These calculated values have been blurred a little, so none is exact

With approximate HSE, we obtain for the C_{N}–Si_{Ga} center in hexagonal gallium mononitride a (+/0) level relative to the valence band maximum of 0.1 eV.
Calculations on Al on Hf's site next to S on O's site in monoclinic HfO2 [P21/c] with approximate HSE (remark: a level of Al_Hf–S_O may be missing) yield a (3+/-) level relative to the valence band maximum of 2.3 eV.
Calculations on Ca on Al's site next to Hf on Al's site in wurtzite AlN [P63mc] with approximate HSE yield a (2+/+) level relative to the valence band maximum of 0.12 eV.
Calculations on Mg on Si's site next to a vacancy of O in alpha-quartz SiO2 [P3221] with approximate HSE yield a (+/0) level relative to the valence band maximum of 1.03 eV.